These calculated values have been blurred a little, so none is exact

{"formula": "beta-Si3N4", "case": "complex of one C atom in place of a host N atom and B at a site normally held by Si at nearest-neighbour separation", "xc": "approximate HSE06", "binding energy of the +1 complex [eV]": 0.85}
{"formula": "rhombohedral LaAlO3", "case": "Mg_Al-Si_Al complex", "xc": "approximate HSE06", "fixed-charge binding energy (q = +1) [eV]": 0.35}
{"formula": "zinc-blende CdTe", "case": "Ag_Cd-V_Te complex", "xc": "approximate HSE06", "binding energy (positive if they attract) (Ag_Cd(-1) + v_Te(0) → Ag_Cd–v_Te(-1)) [eV]": 0.49}
{"formula": "α-Al2O3", "case": "C on Al's site next to Y on Al's site", "xc": "approximate HSE06", "binding energy (attraction positive) for C_Al(+1) + Y_Al(0) → C_Al–Y_Al(+1) [eV]": 0.33}
{"formula": "wurtzite ZnO", "sg": "P63mc", "case": "nearest-neighbour pair of an extra H atom between lattice sites and Ag at a site normally held by Zn", "xc": "approximate HSE06", "fixed-charge binding energy for Ag_Zn(-1) + H_i(+1) → Ag_Zn–H_i(0) [eV]": 1.46}
{"formula": "germanium", "case": "P on Ge's site next to interstitial O", "xc": "approximate HSE06", "binding energy, neutral complex from neutral partners [eV]": 0.97}
{"formula": "zinc-blende ZnS", "sg": "F-43m", "case": "complex of Na on the Zn sublattice and substitutional Na on the Zn site at nearest-neighbour separation", "xc": "approximate HSE06", "neutral binding energy [eV]": 1.38}
{"formula": "monoclinic ZrO2", "sg": "P21/c", "case": "substitutional F on the O site immediately neighbouring an empty Zr lattice site", "xc": "approximate HSE06", "remark": "F_O–v_Zr can rearrange into a lower defect; v_Zr can rearrange into a lower defect", "binding energy for F_O(+1) + v_Zr(-4) → F_O–v_Zr(-3) [eV]": 1.62}
{"formula": "wurtzite AlN", "sg": "P63mc", "case": "V_Al-V_N pair", "xc": "approximate HSE06", "remark": "v_Al can rearrange into a lower defect", "binding energy associated with v_Al(0) + v_N(+1) → v_Al–v_N(+1) [eV]": 2.33}
{"formula": "Hf0.5Zr0.5O2 in hafnia's polar orthorhombic form, with Hf and Zr in alternate (001) planes", "case": "tungsten substituting for hafnium paired with a V_Hf vacancy", "xc": "approximate HSE06", "remark": "W_Hf–v_Hf can rearrange into a lower defect; v_Hf can rearrange into a lower defect; a level of W_Hf–v_Hf may be missing", "reaction energy gain for W_Hf(+2) + v_Hf(-4) → W_Hf–v_Hf(-2) [eV]": 1.45}
{"formula": "o-HfO2", "sg": "Pca21", "case": "first-neighbour pair formed by substitutional Ta on the Hf site and Zr occupying one Hf site", "xc": "approximate HSE06", "binding energy associated with Ta_Hf(+1) + Zr_Hf(0) → Ta_Hf–Zr_Hf(+1) [eV]": 0.05}
{"formula": "alpha-quartz SiO2", "sg": "P3221", "case": "S_O substitutional defect and the N_O substitutional defect side by side", "xc": "approximate HSE06", "reaction energy gain for N_O(0) + S_O(0) → N_O–S_O(0) [eV]": -0.1}